Estimated by a model fitted to DFT

## hexagonal La2O3 (P-3m1), nearest-neighbour configuration of Y on the La sublattice and an interstitial Fe atom
surrogate HSE06 results
remark: shallow levels aren't counted
transition level for +2/+1 relative to the VBM: 2.55 eV

## monoclinic ZrO2 (P21/c), In_Zr substitutional defect paired with one Cr atom in an interstitial position at nearest-neighbour distance
estimated HSE06 results
remark: shallow levels aren't counted
location of ε(0/-1) above the valence band edge: 4.19 eV

## β-Ga2O3 (C2/m), Mo on Ga's site next to interstitial K
estimated HSE06 results
remark: shallow levels aren't counted
transition level for +3/+2 relative to the VBM: 1.69 eV

## sinoite (Si2N2O), Cl on N's site next to I on O's site
estimated HSE06 results
remark: shallow levels aren't counted
ε(+1/-1) above the valence band maximum: 4.69 eV

## α-quartz SiO2, Sb_Si substitution beside a F_O substitution
surrogate HSE06 results
remark: shallow levels aren't counted
transition level for 0/-2 relative to the VBM: 6.64 eV

## wurtzite GaN, Ni interstitial and a single N interstitial on neighbouring sites
ML-predicted HSE06 results
remark: shallow levels aren't counted
(+3/+2) level measured from the valence band maximum: 0.06 eV

## 4H-silicon carbide, Se dopant on a Si site complexed with a vanadium dopant on a C site
ML-HSE results
remark: shallow levels aren't counted
transition level above valence band (0/-1): 2.76 eV

## w-AlN, Fe_Al-H_i complex
ML-predicted HSE06 results
remark: shallow levels aren't counted
ε(+1/0) referenced to the valence band edge: 1.98 eV

## polar orthorhombic HfO2, Zr in place of one Hf atom next to an extra, interstitial Na atom
ML-HSE06 results
remark: shallow levels aren't counted
thermodynamic charge transition level (+1/0) from the valence band: 5.31 eV

## wurtzite BeO (P63mc), interstitial Co atom in the first coordination shell of the Be vacancy
ML-HSE06 results
remark: shallow levels aren't counted
transition level for +1/0 relative to the VBM: 1.95 eV

## rhombohedral LaAlO3 (R-3c), Co_i-H_i complex
ML-estimated HSE06 results
remark: shallow levels aren't counted
transition level above valence band (+3/+2): 2.25 eV

## InGaZnO4 (P2/m), Lu on Ga's site next to Re on Ga's site, an ordered alloy
ML-predicted HSE06 results
remark: shallow levels aren't counted
ε(+1/0) referenced to the valence band edge: 2.87 eV